ML estimates (not calculations).

compound  space group  method  remark  result
Zr10Ti10Ga3Sb9  Cc  ML-r2SCAN  -  K_0 120 GPa
carbon(110) (diamond type)–iron(110) interface  -  ML-r²SCAN+rVV10 with HSE06 band edges  -  n-SBH 4.0 eV
Cs₄Sn₂F  I4/mmm, tetragonal  ML-r2SCAN  -  ω_p 1.8 eV
Al₀.₈₅Ta₀.₀₉Hf₀.₀₆O₁.₆₂ glass  -  ML-r²SCAN+rVV10  a learned potential made the glass  energy of formation from the elements -3.2 eV per atom